Machine-learning estimates, not calculations

We ran surrogate r2SCAN+rVV10 on Fm-3m TaC(100) on P4_2/mnm MgF2(110) (remark: this method failed a lab check: work of separation) and found that its work of separation is 0.9 J/m².